compound & symmetry & system & functional & remark & result \\
\hline
Mo (110)/monolayer PbI$_{2}$ & - & - & ML-r2SCAN+rVV10 & - & unrelaxed work of separation 2.13 J/m² \\
intermetallic Hf$_{3}$Cr$_{8}$Zn & P3m1, no. 156 & - & ML-r²SCAN & - & energy of formation 0.14 eV per atom \\
Ta$_{2}$Se/monolayer PdS$_{2}$ & - & - & ML-r2SCAN+rVV10 & - & unrelaxed work of separation 0.33 J/m² \\
intermetallic Mg$_{7}$Au (331) surface & Fm$\bar{3}$m, no. 225 & - & ML-r²SCAN & - & surface energy 0.77 J/m² \\
yttrium germanium magnesium oxide glass (Y$_{0.5}$Ge$_{0.33}$Mg$_{0.17}$O$_{1.58}$) & - & - & ML-r²SCAN & a learned potential made the glass & estimated gap with tail states 3.95 eV \\
barium calcium cadmium phosphide Ba$_{3}$Ca$_{2}$Cd$_{2}$P$_{12}$ & P2$_{1}$/m, no. 11 & - & ML-G0W0 with spin-orbit coupling & - & estimated band gap 1.56 eV \\
CaAu5 on Si(001) & - & - & ML-r²SCAN & - & interface energy 0.30 J/m² \\
CaZnP$_{2}$O$_{7}$ & P2$_{1}$/c, no. 14 & - & ML-r2SCAN+U & - & bulk modulus 80 GPa \\
RbAl2(PO4)2(OH)·4H2O & Pba2 & - & ML-r2SCAN and r2SCAN+rVV10 & - & static permittivity 5.94 \\
intermetallic LaPtGa$_{5}$ & P4/mmm, no. 123 & - & ML-r²SCAN & - & estimated band gap 0.00 eV \\
tetragonal TeO$_{2}$ (101) on a cubic ZnO (100) substrate & - & - & ML-r2SCAN+rVV10 & this method failed a lab check & work of separation 0.66 J/m² \\
samarium yttrium ruthenium oxide SmY$_{3}$Ru$_{2}$O$_{10}$ & I4/m, no. 87 & F dopant on an O site & ML-HSE06 & further charges may be stable; 4f levels left out & transition level above valence band (+1/0) 1.49 eV \\
Ba5Sr2Ca3Se4S6 & P4/nmm & at 300 K & ML-r2SCAN+rVV10 & - & isotopically pure lattice thermal conductivity 4.1 W/(m K) \\
Cmm2 V2MoO8(010) on F-43m GaP(110) & - & - & ML-r2SCAN+rVV10 & this method failed a lab check & work of separation 1.25 J/m² \\
crystalline Zr3Ru on amorphous HfO2 with 4.5 O/nm² between them & - & - & ML-r²SCAN & a learned potential made the glass; this method failed a lab check & effective work function 3.58 eV \\
ScGe on N-terminated diamond(111) & - & - & ML-r²SCAN & - & interface energy 3.54 J/m² \\